formula  space group  theory  elastic constant (C33) [GPa]
Cu₃S₂ (copper sulfide)  R32  ML-r²SCAN  132
MgHg₂Te₃ (magnesium mercury telluride)  Cc  ML-r²SCAN  65
TbAuMg  P-62m  ML-r²SCAN  91
Y₁₄Zr₂Si₈Ag₂₁Au₃  Fmmm  ML-r²SCAN  140
Pt₂Rh₄SnSi₃ (platinum rhodium tin silicide)  P4̄m2  ML-r²SCAN  290
YMgAs₂ (yttrium magnesium arsenide)  R3̄m  ML-r²SCAN  112
Ga₂Mo₂Zn₃ intermetallic  C2/m  ML-r²SCAN  248
MgGa intermetallic  Pnma  ML-r²SCAN  96
Mn₅Pt₃ intermetallic  P4/mmm  ML-r²SCAN  216
ScPd₂ZnY₂ intermetallic  P3̄m1  ML-r²SCAN  114
Ba₆Co₃ScO₁₂ (barium cobalt scandium oxide)  P1  ML-r2SCAN+U  172
CrMoO₆ (chromium molybdenum oxide)  P3̄  ML-r2SCAN+rVV10  67
Rh2GaAs  P21/c  ML-r²SCAN  245
La20Al5Ge3Bi2  Cm  ML-r²SCAN  65
Ta₄PtMo intermetallic  R3̄m  ML-r²SCAN  376
Zn4InGa9Mo6  P3  ML-r²SCAN  255